Gd2As3P3O18 in P-4b2 was studied in ML-r²SCAN, where its total infrared intensity equals 20766 km/mol.